A fitted model's guesses for known or invented materials

compound  symmetry  system  theory  remark  result
Ca2 Eu2 In2 N1  P-3  -  ML-DFT (r2SCAN)  -  ΔEf -0.7 eV/atom
Cs8As2Se  Immm  C on As's site  ML-r²SCAN+rVV10 with HSE06 band edges  further charges may be stable  (+/0) level relative to the valence band maximum 0.6 eV
Y(0001)/CrB-structured VB(101) stack  -  -  ML-r²SCAN+rVV10  this method failed a lab check  ideal work of separation 3.4 J/m2
Se3 Sn1 Zn1  P222_1  point defect V_Zn  ML-DD-RSH-CAM  further charges may be stable  (0/−) level relative to the valence band maximum 1.0 eV
Cu3 F3 Si1  R-3  -  ML-r²SCANh  -  optical dielectric constant 6.9
amorphous tantalum yttrium aluminum hafnium oxide (Y/(Ta+Y+Al+Hf) = 0.24, Al/(Ta+Y+Al+Hf) = 0.12, Hf/(Ta+Y+Al+Hf) = 0.05)  -  -  ML-r²SCAN+rVV10  a learned potential made the glass  per-atom formation energy -3.3 eV/atom
MgMoO4·H2O  P-1  point defect H_i  ML-r²SCAN with HSE06 band edges  further charges may be stable  (0/−) level relative to the valence band maximum 5.1 eV
LaTiVO6  Pna21  -  ML-DFT (r2SCAN)  -  effective mass of a hole (m*h) 4 m₀
RbTe  Fm-3m  (100) surface  ML-DFT (r2SCAN)  -  E_surf 0.1 J/m2
GdCa4Al8  I4/mmm  -  ML-DFT (r2SCAN)  -  bulk modulus K 55 GPa
K2ZrF6  P-3m1  -  ML-DFT (r2SCAN)  -  static dielectric constant ε0 9
amorphous aluminum potassium calcium silicon oxide (K/(Al+K+Ca+Si) = 0.25, Ca/(Al+K+Ca+Si) = 0.19, Si/(Al+K+Ca+Si) = 0.12)  -  -  ML-r²SCAN+rVV10  a learned potential made the glass  ρ 2.6 g cm⁻³